# Properties predicted by machine learning for real and hypothetical materials (not calculations)

Ni3Si on GaN(10-10) / ML-r2SCAN with HSE06 band edges (remark: this method failed a lab check) / electron Schottky barrier 1.1 eV
NiSb on GaN(000-1) / ML-r2SCAN with HSE06 band edges (remark: this method failed a lab check) / electron Schottky barrier 1.2 eV
Hf2Ga3 on 4H-SiC(000-1) / ML-r2SCAN with HSE06 band edges (remark: this method failed a lab check) / electron Schottky barrier 1.3 eV
Zr5Si3 on top of GaN(10-10) / ML-r2SCAN with HSE06 band edges (remark: this method failed a lab check) / electron Schottky barrier 0.8 eV
Pd on top of Si(111) / ML-r2SCAN with HSE06 band edges (remark: this method failed a lab check) / electron Schottky barrier 0.6 eV
ScPt3 on InGaAs2(001) / ML-r2SCAN with HSE06 band edges (remark: this method failed a lab check) / electron Schottky barrier -0.1 eV
TiZn3 on top of BAs(001) / ML-r2SCAN with HSE06 band edges (remark: this method failed a lab check) / electron Schottky barrier 1.1 eV
FeB4 on top of ZnO(0001) / ML-r2SCAN with HSE06 band edges (remark: this method failed a lab check) / electron Schottky barrier -0.6 eV
TiCu2Al on top of 6H-SiC(0001) / ML-r2SCAN with HSE06 band edges (remark: this method failed a lab check) / electron Schottky barrier 1.0 eV
Pd2Ga on top of Si(001) / ML-r2SCAN with HSE06 band edges (remark: this method failed a lab check) / electron Schottky barrier 0.6 eV
ZrMo2 on top of InAlP2(001) / ML-r2SCAN with HSE06 band edges (remark: this method failed a lab check) / electron Schottky barrier 0.9 eV
Ti3Ga on top of 6H-SiC(0001) / ML-r2SCAN with HSE06 band edges (remark: this method failed a lab check) / electron Schottky barrier 0.7 eV
IrO2 on top of c-BN(001) / ML-r2SCAN with HSE06 band edges (remark: this method failed a lab check) / electron Schottky barrier 4.4 eV
Ir on top of AlN(000-1) / ML-r2SCAN with HSE06 band edges (remark: this method failed a lab check) / electron Schottky barrier 3.1 eV
Ta3Au on Ge(111) / ML-r2SCAN with HSE06 band edges (remark: this method failed a lab check) / electron Schottky barrier 0.5 eV
NbN on top of InAs(001) / ML-r2SCAN with HSE06 band edges (remark: this method failed a lab check) / electron Schottky barrier -0.3 eV
CuSe2 on top of Ge(111) / ML-r2SCAN with HSE06 band edges (remark: this method failed a lab check) / electron Schottky barrier 0.4 eV
Sr on H-terminated diamond(110) / ML-r2SCAN with HSE06 band edges (remark: this method failed a lab check) / electron Schottky barrier 3.8 eV
WNi4 on Ge(110) / ML-r2SCAN with HSE06 band edges (remark: this method failed a lab check) / electron Schottky barrier 0.6 eV
ScPt on top of In2AsP(001) / ML-r2SCAN with HSE06 band edges (remark: this method failed a lab check) / electron Schottky barrier -0.2 eV
ScSb on top of AlGaN2(0001) / ML-r2SCAN with HSE06 band edges (remark: this method failed a lab check) / electron Schottky barrier 1.6 eV
NbS on top of β-Ga2O3(001) / ML-r2SCAN with HSE06 band edges (remark: this method failed a lab check) / electron Schottky barrier 0.2 eV
Ni3Ge on 6H-SiC(000-1) / ML-r2SCAN with HSE06 band edges (remark: this method failed a lab check) / electron Schottky barrier 0.9 eV
PdCu3 on top of GaAs(110) / ML-r2SCAN with HSE06 band edges (remark: this method failed a lab check) / electron Schottky barrier 0.7 eV
Pd on H-terminated diamond(110) / ML-r2SCAN with HSE06 band edges (remark: this method failed a lab check) / electron Schottky barrier 4.9 eV
Nb3In on top of AlGaN2(10-10) / ML-r2SCAN with HSE06 band edges (remark: this method failed a lab check) / electron Schottky barrier 1.8 eV
NbGa3 on top of Si(110), with Y segregation / ML-r2SCAN with HSE06 band edges (remark: this method failed a lab check) / electron Schottky barrier 0.4 eV
Zr3Au on top of O-terminated diamond(001) / ML-r2SCAN with HSE06 band edges (remark: this method failed a lab check) / electron Schottky barrier 3.3 eV
HfC on top of c-BN(001) / ML-r2SCAN with HSE06 band edges (remark: this method failed a lab check) / electron Schottky barrier 2.9 eV
ZrAl3 on top of ZnS(001) / ML-r2SCAN with HSE06 band edges (remark: this method failed a lab check) / electron Schottky barrier 0.9 eV
YPt2 on top of GaN(10-10) / ML-r2SCAN with HSE06 band edges (remark: this method failed a lab check) / electron Schottky barrier 1.4 eV
ErAu on top of GaN(000-1) / ML-r2SCAN with HSE06 band edges (remark: this method failed a lab check; 4f levels left out) / electron Schottky barrier 0.5 eV